Ni6CoCr (Amm2)
functional: ML-DFT (r2SCAN)
free-carrier plasma frequency: 3.75 eV

LaThGeSb2Pb (P4/nmm)
functional: ML-r2SCAN+rVV10, from the Fermi surface
mean free-carrier plasma frequency ω_pl: 4.26 eV